Estimated by a model fitted to DFT

1. Pt(001)/Ta-terminated CuAl2-type Ta2B(001) stack: ML-estimated r²SCAN+rVV10 (remark: this method has passed no lab check, and failed one on pairs that react) work of separation 6.3 J/m²